Surrogate-model predictions for real and hypothetical materials (not first-principles results).

PbCrCl₄ (C2/m) by ML-r2SCAN+U+rVV10 => hole mass 4.5 m_e
Tl₃MgCdTa₃O₁₄ (R3̄m) by ML-DFT-r2SCAN => hole mass 2.43 m_e